Neither calculated nor measured, every value below is a machine-learned model's estimate of what the named method would find. Some random noise has been added.

For the work of separation for Mo (110)/B-terminated TiB2 (0001) (aluminium diboride type) with 0.22 ML of hydrogen between film and substrate (remark: this method has passed no lab check, and failed one on pairs that react), the ML-r2SCAN+rVV10 value is 5.6 J/m2.
ML-DFT (r2SCAN) interface segregation energy for an interface between HfGe and Si (111) containing the Ta_i defect (remark: an idealized interface): -3.3 eV.
Property: binding energy (positive if they attract) (between neutral defects); system: the (C_{P}–Sb_{In}) defect complex in zinc-blende InP; ML-hybrid DFT (HSE06) value: 2.0 eV.
ML-DFT (r2SCAN) predicts the interfacial work of separation (both surfaces relaxed, impurity retained by the one that binds it more strongly) for Cu3Au (111) on IrO2 (110) (rutile type) with 5.0e14 atoms/cm² of nitrogen between them (remark: not checked against measurements) to be about 1.2 J/m2.
With ML-DFT (r2SCAN), the segregation energy per atom (most stable interface position minus a position inside the semiconductor) for an extra palladium atom between lattice sites sitting between the Rh2Sb film and the Si (110) surface (remark: an idealized interface) is about -1.34 eV.
Method: ML-r2SCAN+rVV10; property: work of separation after relaxation; structure: Co (0001)/WSi2 (001) (molybdenum disilicide type) with 13.0 atoms of hydrogen per square nanometre between film and substrate (remark: this method has passed no lab check, and failed one on pairs that react); value: 2.0 J/m2.
The ML-hybrid DFT (HSE06) result for the binding energy of the complex for neutral defects (positive if bound) of the S-Ag pair (Sᵢ–Agᵢ) in zircon (ZrSiO₄) is 3.5 eV.
The ML-r2SCAN+rVV10 prediction for the relaxed film-substrate work of separation of the Cr (110)/Ta2C (0001) (anti-CdI2 type) stack with 3.3 phosphorus atoms per square nanometre between the layers (remark: this method has passed no lab check, and failed one on pairs that react) is 4.0 J/m2.
The ML-DFT (r2SCAN) prediction for the segregation energy (best interface site versus semiconductor bulk, negative values favour pile-up) of substitutional tin on the Si site at the interface that Si (001) forms with amorphous Sc0.9Al0.1O1.5 (remark: an idealized interface; a learned potential made the glass) is 0.3 eV.
Note that the ML-hybrid DFT (HSE06) binding energy of the complex for neutral defects (isolated defects minus complex) for a lithium–palladium defect pair (Li_{i}–Pd_{Ge}) in α-Ge is 1.3 eV.
As for the (Vac_Ga + Na_Ga) complex in GaSb, the binding energy (positive if they attract) (between neutral defects) with ML-hybrid DFT (HSE06) comes out at about 1.1 eV.
Q: What is the ML-DFT (r2SCAN) bulk-to-interface transfer energy (dopant energy at the best interface site minus that in the semiconductor) for substitutional gallium at the interface between Hf2Cu and Si (110) (remark: an idealized interface)? A: -0.9 eV.
The ML-r2SCAN+rVV10 value of the relaxed work of separation (cost per unit area of detaching the film, with the impurity on the more favourable face) for the Bi (0001)/B-terminated W2B (001) (CuAl2 type) boundary decorated with 8.1 phosphorus atoms per square nanometre (remark: this method has passed no lab check, and failed one on pairs that react) is 0.5 J/m2.
The ML-DFT (r2SCAN) data give the bulk-to-interface segregation energy for Mg on SiGe (001) with an interstitial carbon atom at the interface (remark: an idealized interface) as -2.0 eV.
